Pt2ZnIn (space group P-31m) was studied in ML-DFT-r2SCAN, where its reflectance at the dip minimum equals 41.2 %.
the Sc-Pt-Ag compound Sc4Pt3Ag (space group P-4m2) was studied in ML-DFT-r2SCAN, where its reflectance at the dip minimum equals 20.3 %.